| compound | space group | system | method | remark | result |
|---|---|---|---|---|---|
| a-Ge0.21Sb0.15S0.64 | - | - | ML-r²SCAN with HSE06's shift | a learned potential made the glass; this method failed a lab check | predicted Tauc-plot optical bandgap 2.2 eV |
| MgGa3SiN5(101) surface | #20 | - | ML-DFT-r2SCAN | - | surface energy per unit area 2.1 J m⁻² |
| Cs3Sr2Hf7GaO19 | #148 | - | ML-DFT-r2SCAN | without LO-TO splitting | maximum zone-center phonon frequency (no LO-TO splitting) 769 cm^-1 |
| ML WS2 contacted by CoSi2(111) | - | - | ML-r²SCAN+rVV10 with HSE06 band edges | this method failed a lab check | n-type barrier height 1.3 eV |
| GaSb(110) [F-43m] covered by Cu2ZnGeSe4(101) [I-42m] | - | - | ML-r²SCAN+rVV10 | this method failed a lab check | work of separation per unit area 0.8 J m⁻² |
| Y2Zr2Mn4Si2N3 | Cmcm | - | ML-DFT-r2SCAN | - | resistivity ρ at 300 K 111 μΩ-cm |
| a-Sn0.78Ga0.14Zn0.08O1.85 | - | - | ML-r²SCAN+rVV10 | a learned potential made the glass | Young's modulus 128 GPa |
| Cs2NbNiS4 | Fddd | (110) surface | ML-DFT-r2SCAN | - | surface energy per unit area 0.1 J m⁻² |
| ZrAu2La(111) surface | #225 | - | ML-DFT-r2SCAN | - | vacuum work function 2.9 eV |
| nickel(II) metaphosphate (NiP2O6) | #15 | (110) facet, from the bulk band edges | ML-DFT-HSE06 | - | ionization potential (IP) 8.7 eV |
| NaTaO3–Sr0.5Ca0.5Sn0.25Ti0.75O3 heterointerface, strained to SrHfO3 (001) | - | - | an ML model of a dielectric-dependent hybrid with spin–orbit coupling | this method failed a lab check | valence band offset Ev(NaTaO3) − Ev(Sr0.5Ca0.5Sn0.25Ti0.75O3) 0.0 eV |
| GeSb2Se6 | #8 | - | ML-GW (G0W0@r²SCAN) | - | predicted VBM–CBM gap 1.1 eV |